# Neural-network predictions for materials that may not exist (not simulated directly)

ML-r2SCAN meta-GGA predicts that a (0 0 1)-oriented surface of tetragonal Au1 C1 Ir1 Sc2 [P4/mmm, #123] has an adsorption energy of Cl by r2SCAN of -2.32 eV.